* KH2Br3 (P212121, no. 19): ML-r2SCAN shifted to the HSE06 gap energy at which direct absorption first reaches 10 per micrometre 6.45 eV
* C8H9CoBrO6 (P-1, no. 2): ML-r2SCAN+rVV10 shifted to the HSE06 gap energy at which direct absorption first reaches 10 per micrometre 4.75 eV
* C12H8N2O9P2MgZn2 (P-1): ML-r2SCAN+rVV10 shifted to the HSE06 gap energy at which direct absorption first reaches 10 per micrometre 4.43 eV
* ZnAs2F8 (C2/m): ML-r2SCAN+rVV10 shifted to the HSE06 gap energy at which direct absorption first reaches 10 per micrometre 6.65 eV
* Mg2SiSe4 (Cmcm, no. 63): ML-r2SCAN shifted to the HSE06 gap energy at which direct absorption first reaches 10 per micrometre 3.87 eV
* Tl2NaInF6 (Fm-3m, no. 225): ML-r2SCAN shifted to the HSE06 gap energy at which direct absorption first reaches 10 per micrometre 5.77 eV
* CoMnPO4 (Cmcm): ML-r2SCAN+U shifted to the HSE06 gap energy at which direct absorption first reaches 10 per micrometre 5.38 eV
* Cd(BF4)Br (C2/m, no. 12): ML-r2SCAN+rVV10 shifted to the HSE06 gap energy at which direct absorption first reaches 10 per micrometre 5.92 eV